Properties predicted by machine learning (not simulated directly)

Calculations on the VNi$_{3}$(001)/monoclinic ZrO$_{2}$(110) contact with ML-r²SCAN+rVV10 with HSE06 band edges (remark: this method failed a lab check) yield an electron barrier of 1.2 eV.
Calculations on P-3m1 Zr5Te6(10-10) on R3m GeTe(11-20) with ML-r²SCAN+rVV10 with HSE06 band edges (remark: this method failed a lab check) yield an electron barrier of 0.5 eV.
With ML-r²SCAN+rVV10 with HSE06 band edges, we obtain for Pm-3m TbHg(100) on Fm-3m NaBr(100) (remark: this method failed a lab check; 4f levels left out) an electron barrier of 0.3 eV.
Calculations on the Ti$_{3}$SiC$_{2}$(0001)/InN(11$\bar{2}$0) contact with ML-r²SCAN+rVV10 with HSE06 band edges (remark: this method failed a lab check) yield an electron barrier of -0.9 eV.
Calculations on Fm-3m Al(100) on Pnma CaSnO3(010) with ML-r²SCAN+rVV10 with HSE06 band edges (remark: this method failed a lab check) yield an electron barrier of 0.3 eV.
With ML-r²SCAN+rVV10 with HSE06 band edges, we obtain for Cmcm ZrSi2(001) on R-3c NdAlO3(10-14), fit 3 (remark: this method failed a lab check; 4f levels left out) an electron barrier of 1.3 eV.
Calculations on the Al(110)/Ca$_{4}$Bi$_{2}$O(001) contact with ML-r²SCAN+rVV10 with HSE06 band edges (remark: this method failed a lab check) yield an electron barrier of 0.7 eV.
Calculations on the LaRh$_{2}$(110)/HfS$_{3}$(001) contact with ML-r²SCAN+rVV10 with HSE06 band edges (remark: this method failed a lab check) yield an electron barrier of 0.2 eV.
Calculations on the Pd$_{3}$Sn(110)/B$_{6}$P(10$\bar{1}$1) contact with ML-r²SCAN+rVV10 with HSE06 band edges (remark: this method failed a lab check) yield an electron barrier of 1.8 eV.
Calculations on the bcc W(110)/K$_{2}$Pt(110) contact with ML-r²SCAN+rVV10 with HSE06 band edges (remark: this method failed a lab check) yield an electron barrier of 0.1 eV.
With ML-r²SCAN+rVV10 with HSE06 band edges, we obtain for P63/mmc Cd(0001) on Cmc21 BaZnF4(110) (remark: this method failed a lab check) an electron barrier of 2.4 eV.
With ML-r²SCAN+rVV10 with HSE06 band edges, we obtain for the Cu$_{3}$Al(100)/ZnSb(010) contact (remark: this method failed a lab check) an electron barrier of 0.6 eV.
Calculations on the Re(10$\bar{1}$1)/rhombohedral BaTiO$_{3}$(11$\bar{2}$0) contact, coincidence cell 2 with ML-r²SCAN+rVV10 with HSE06 band edges (remark: this method failed a lab check) yield an electron barrier of 0.2 eV.
With ML-r²SCAN+rVV10 with HSE06 band edges, we obtain for the YB$_{2}$(10$\bar{1}$0)/Li$_{2}$O(111) contact, coincidence cell 2 (remark: this method failed a lab check) an electron barrier of 3.5 eV.
Calculations on the NiSb(10$\bar{1}$0)/CaBr$_{2}$(110) contact with ML-r²SCAN+rVV10 with HSE06 band edges (remark: this method failed a lab check) yield an electron barrier of 2.9 eV.
With ML-r²SCAN+rVV10 with HSE06 band edges, we obtain for I4/mmm MoSi2(101) on F-43m BP(111)B, fit 2 (remark: this method failed a lab check) an electron barrier of 1.2 eV.
Calculations on the Sb$_{2}$Te(0001)/Ca$_{2}$Si(001) contact with ML-r²SCAN+rVV10 with HSE06 band edges (remark: this method failed a lab check) yield an electron barrier of 0.6 eV.
Calculations on the MoSi$_{2}$(110)/CaCO$_{3}$(10$\bar{1}$4) contact with ML-r²SCAN+rVV10 with HSE06 band edges (remark: this method failed a lab check) yield an electron barrier of 3.0 eV.
With ML-r²SCAN+rVV10 with HSE06 band edges, we obtain for the Ag(111)/BaZrO$_{3}$(100) contact (remark: this method failed a lab check) an electron barrier of 1.5 eV.
Calculations on Im-3m Nb(111) on Pmc21 AlInN2(010) [wurtzite (10-10)] with ML-r²SCAN+rVV10 with HSE06 band edges (remark: this method failed a lab check) yield an electron barrier of 0.4 eV.
With ML-r²SCAN+rVV10 with HSE06 band edges, we obtain for the Ta$_{4}$AlC$_{3}$(0001)/MgSc$_{2}$S$_{4}$(110) contact (remark: this method failed a lab check) an electron barrier of 0.2 eV.
With ML-r²SCAN+rVV10 with HSE06 band edges, we obtain for the Zr$_{5}$Al$_{3}$C(10$\bar{1}$1)/AlN(0001)A contact, coincidence cell 3 (remark: this method failed a lab check) an electron barrier of 2.5 eV.
With ML-r²SCAN+rVV10 with HSE06 band edges, we obtain for P4/nmm TaMoN(001) on F-43m BeTe(110) (remark: this method failed a lab check) an electron barrier of 1.2 eV.
Calculations on the ScB$_{2}$(10$\bar{1}$1)/MgSe(100) contact with ML-r²SCAN+rVV10 with HSE06 band edges (remark: this method failed a lab check) yield an electron barrier of 0.3 eV.